# Estimates from a network trained on simulations for known or invented materials

Sn₂ZnCoSb₄(103) surface (space group No. 82) by ML-r2SCAN → E_surf 0.6 J/m^2
MgSb₆S₈I₄(31̄0) surface (space group No. 2) by ML-r2SCAN+rVV10 → E_surf 0.2 J/m^2
InBr (space group Pmmn), (021) surface by ML-PBEsol → E_surf 0.1 J/m^2
AgFeInBe₃Zr(001) surface (space group No. 6) by ML-r2SCAN → E_surf 1.3 J/m^2